Estimated by a model fitted to DFT

formula	method	remark	interface separation energy [J/m²]
Pm-3m PrB6(111) on P42/mnm MoO2(101)	estimated r²SCAN+rVV10	-	2.13
Pc Ag2ZnSiS4(010)/C2/c MgGeO3(110) interface	estimated r²SCAN+rVV10	-	0.5
P-3m1 Ta2C(01-11)/P42/mnm MnO2(110) interface	estimated r²SCAN+rVV10	this method failed a lab check: work of separation	3.09
Fm-3m Co(111)/Fm-3m DyH2(111) interface	estimated r²SCAN+rVV10	-	2.41
Pnma NiSi(001)/P63/mmc Sr(10-11) interface	estimated r²SCAN+rVV10	-	2.11
Cmcm ScGe2(021)/F-43m GaAs(110) interface	estimated r²SCAN+rVV10	this method failed a lab check: work of separation	1.35
I4/mmm HfH2(101) on F-43m BeTe(100)	estimated r²SCAN+rVV10	this method failed a lab check: work of separation	1.26
P-3m1 BaMg2P2(10-11)/P21/c HfO2(10-1) interface	estimated r²SCAN+rVV10	-	1.21